Estimated by a model fitted to DFT

A K atom occupying an In lattice site complexed with the H interstitial in CuAu-I ordered GaInAs₂ in P-4m2 (an ordered alloy) was studied in ML-estimated HSE, where its complex binding energy ((K_In–Hᵢ)[−1] from K_In[−2] + Hᵢ[+1], positive means attraction) equals 1.05 eV.
A C atom occupying an O lattice site complexed with a K atom occupying a Zr lattice site in HZO (HfZrO₄) in Pc (an ordered alloy) was studied in ML-predicted HSE, where its complex binding energy ((C_O–K_Zr)[+5] from C_O[+6] + K_Zr[−1], positive means attraction) equals 2.96 eV.
The K interstitial complexed with the Li interstitial in cubic diamond (carbon) was studied in estimated HSE (remark: shallow levels aren't counted), where its trap level Et − Ev (+1/0) equals 3.44 eV.
Within ML-HSE, an As atom occupying an O lattice site complexed with a Hf atom occupying an Al lattice site in α-aluminium oxide in R-3c is found to have a complex binding energy ((As_O–Hf_Al)[+3] from As_O[+2] + Hf_Al[+1], positive means attraction) of -0.25 eV.
Co diffusing interstitially in bixbyite indium sesquioxide (+1 charge state) was studied in ML-predicted HSE, where its migration barrier equals 0.82 eV.
Within ML-HSE, Ru at a substitutional site complexed with S at a substitutional site in silicon-I (remark: shallow levels aren't counted) is found to have a trap depth Ec − Et (+1/0) of 0.34 eV.
Within ML-estimated HSE, Cd on Zr's site next to Mn on Zr's site in monoclinic ZrO2 in P21/c is found to have a complex binding energy ((Cd_Zr–Mn_Zr)[+3] from Cd_Zr[+1] + Mn_Zr[+2], positive means attraction) of 0.04 eV.
Within estimated HSE, a B atom occupying a Ga lattice site complexed with a Ge atom occupying a Ga lattice site in zincblende gallium(III) arsenide is found to have a complex binding energy ((B_Ga–Ge_Ga)[+1] from B_Ga[0] + Ge_Ga[+1], positive means attraction) of -0.03 eV.
Al on Ga's site next to Ga on O's site in beta-Ga2O3 in C2/m was studied in estimated HSE (remark: shallow levels aren't counted), where its trap level Et − Ev (+3/+1) equals 2.58 eV.
Within estimated HSE, a Ca atom occupying a Ge lattice site complexed with a Ge monovacancy in α-quartz germanium oxide in P3₁21 is found to have a complex binding energy ((Ca_Ge–V_Ge)[−3] from Ca_Ge[−2] + V_Ge[−1], positive means attraction) of 1.07 eV.
Within surrogate HSE, vacancy-mediated Ba diffusion on the Ti sublattice in rutile titania (-6 charge state) is found to have a migration barrier of 2.24 eV.
An In atom occupying a Sn lattice site complexed with the Cr interstitial in alpha-stannous oxide in P4/nmm was studied in surrogate HSE, where its complex binding energy ((In_Sn–Crᵢ)[+1] from In_Sn[−1] + Crᵢ[+2], positive means attraction) equals 0.74 eV.
Within ML-estimated HSE, Mg on Si's site next to a vacancy of Si in zinc-blende SiGe in F-43m (an ordered alloy) is found to have a complex binding energy (neutral pair from neutral constituents, positive means attraction) of 1.04 eV.
Be diffusing interstitially in fluorite-type calcium fluoride (+2 charge state) was studied in surrogate r²SCAN, where its migration barrier equals 0.97 eV.
A Zr atom occupying a Si lattice site complexed with the Fe interstitial in beta-silicon nitride in P6₃/m was studied in ML-predicted HSE (remark: shallow levels aren't counted), where its trap level Et − Ev (0/−1) equals 4.24 eV.
Within surrogate HSE, Ag on Si's site next to As on Si's site in alpha-quartz SiO2 in P3221 (remark: shallow levels aren't counted) is found to have a trap level Et − Ev (−2/−4) of 6.63 eV.
A Ge atom occupying an Y lattice site complexed with the Mn interstitial in bixbyite yttrium(III) oxide was studied in ML-estimated HSE (remark: shallow levels aren't counted), where its trap level Et − Ev (+3/+2) equals 2.27 eV.
Ti diffusing interstitially in wurtzite aluminum nitride (+1 charge state) was studied in estimated r²SCAN, where its migration barrier equals 1.84 eV.
An As atom occupying an O lattice site complexed with a Hf atom occupying a Sn lattice site in cassiterite (stannic oxide) was studied in ML-HSE, where its complex binding energy ((As_O–Hf_Sn)[+3] from As_O[+3] + Hf_Sn[0], positive means attraction) equals 0.52 eV.
Hf on La's site next to interstitial C in hexagonal La2O3 in P-3m1 was studied in ML-predicted HSE, where its complex binding energy ((Hf_La–Cᵢ)[+3] from Hf_La[+1] + Cᵢ[+2], positive means attraction) equals 0.71 eV.
Within ML-predicted HSE, a Be atom occupying a Si lattice site complexed with a La atom occupying a Zr lattice site in zircon-type ZrSiO₄ (remark: shallow levels aren't counted) is found to have a trap level Et − Ev (−2/−3) of 2.23 eV.
Within estimated HSE, a N atom occupying an O lattice site complexed with a S atom occupying an O lattice site in hafnium dioxide (HfO₂) in Pca2₁ is found to have a complex binding energy ((N_O–S_O)[−1] from N_O[−1] + S_O[0], positive means attraction) of 0.09 eV.
Within surrogate HSE, a Be atom occupying a B lattice site complexed with a F atom occupying a N lattice site in cubic boron nitride is found to have a complex binding energy ((Be_B–F_N)[+1] from Be_B[−1] + F_N[+2], positive means attraction) of 2.45 eV.
Within ML-HSE, a Fe atom occupying a Mo lattice site complexed with a Ti atom occupying a Mo lattice site in 2H-molybdenum(IV) sulfide in P6₃/mmc is found to have a complex binding energy ((Fe_Mo–Ti_Mo)[0] from Fe_Mo[0] + Ti_Mo[0], positive means attraction) of -0.02 eV.